Machine-learning estimates, not calculations

Pm-3n V3Sb(100) on Cmmm CdUO4(010); surrogate r2SCAN+rVV10 (remark: this method failed a lab check: work of separation); ideal work of separation 2.4 J/m^2
P4/mmm BaNb4O6(001) deposited on I4/mcm Hf2Si(001); surrogate r2SCAN+rVV10; ideal work of separation 2.9 J/m^2
Fddd TiSi2(001) deposited on Fm-3m Ag(110); surrogate r2SCAN+rVV10; ideal work of separation 2.2 J/m^2
Fm-3m GeTe(100) deposited on C222_1 BaNb2O6(010); surrogate r2SCAN+rVV10; ideal work of separation 0.5 J/m^2
Im-3m Nb(100) on Pm-3m LaZn(110); surrogate r2SCAN+rVV10; ideal work of separation 2.8 J/m^2
P6_3/mmc Ti2GaC(0001) deposited on P6_3/mmc SrAgP(0001); surrogate r2SCAN+rVV10 (remark: this method failed a lab check: work of separation); ideal work of separation 2.9 J/m^2
Fd-3m HfW2(111) on P63/mmc MoS2(0001); surrogate r2SCAN+rVV10 (remark: this method failed a lab check: work of separation); ideal work of separation 2.6 J/m^2
Fm-3m ScS(100) deposited on Fm-3m Co2MnGa(100); surrogate r2SCAN+rVV10; ideal work of separation 2.3 J/m^2
P-6m2 NbN(10-10) deposited on Pm-3m NdB6(111); surrogate r2SCAN+rVV10; ideal work of separation 1.8 J/m^2
Cmcm NbB(001) on P63/mmc CrSb(0001); surrogate r2SCAN+rVV10; ideal work of separation 3.2 J/m^2
R-3m As(0001) deposited on P4_2/mnm MoO2(101); surrogate r2SCAN+rVV10; ideal work of separation 0.8 J/m^2
La(111) on a TiSi2(001) (C54 type) substrate; surrogate r2SCAN+rVV10 (remark: this method has passed no lab check, and failed one on pairs that react); ideal work of separation 2.6 J/m^2
Pnma PbBr2(001) deposited on P2/c ScNbO4(010); surrogate r2SCAN+rVV10; ideal work of separation 0.4 J/m^2
P-6m2 ZrTe(11-20) deposited on Cmce Ga(100); surrogate r2SCAN+rVV10; ideal work of separation 1.3 J/m^2
P6_322 Ni3N(11-21) deposited on P6_3/mmc Cd(0001); surrogate r2SCAN+rVV10; ideal work of separation 2.4 J/m^2
Fm-3m Mg2Si(111) deposited on R-3m Bi4Te3(10-14); surrogate r2SCAN+rVV10; ideal work of separation 0.8 J/m^2
Fm-3m Co(100) deposited on P-6m2 WN(0001); surrogate r2SCAN+rVV10; ideal work of separation 6.2 J/m^2
P4/mmm TiAl(101) deposited on P6_3mc Ru7B3(0001); surrogate r2SCAN+rVV10; ideal work of separation 5.3 J/m^2
I4/mcm CuAl2(110) deposited on I4/mmm SrO2(001); surrogate r2SCAN+rVV10 (remark: this method failed a lab check: work of separation); ideal work of separation 5.4 J/m^2
P3_121 GaPO4(0001) deposited on R-3m Cs2O(0001); surrogate r2SCAN+rVV10; ideal work of separation 1.1 J/m^2
P6/mmm TaB2(10-11) deposited on P4_2/mnm CoGa3(100); surrogate r2SCAN+rVV10; ideal work of separation 2.8 J/m^2
P6_3/mmc Ti3SiC2(0001) deposited on Fd-3m Fe3O4(111); surrogate r2SCAN+rVV10; ideal work of separation 4.4 J/m^2
Fe(110) on IrSi(011) (MnP structure); surrogate r2SCAN+rVV10 (remark: this method has passed no lab check, and failed one on pairs that react); ideal work of separation 3.6 J/m^2
P312 SrGeTeO6(11-20) on Pnma YAlO3(110); surrogate r2SCAN+rVV10; ideal work of separation 2.2 J/m^2